Learned estimates of DFT results for real and hypothetical materials

ML-r²SCAN+rVV10 run on amorphous 86SiO2–14SrO (mol%) (remark: a learned potential made the glass) finished: density = 2.60 g/cm³
ML-r2SCAN run on As10 Be1 Hg1 K6 Si2 Th3 (space group #45) (remark: without LO-TO splitting) finished: highest zone-center phonon = 464 cm⁻¹
ML-r²SCAN on a learned potential's paths run on Al3 Sc5 (space group #12), v(Sc) migration, path: the easiest finished: migration barrier = 0.66 eV
ML-r2SCAN run on a-Si0.81Zr0.19O0.428N1.048 (remark: a learned potential made the glass) finished: static dielectric constant = 10.4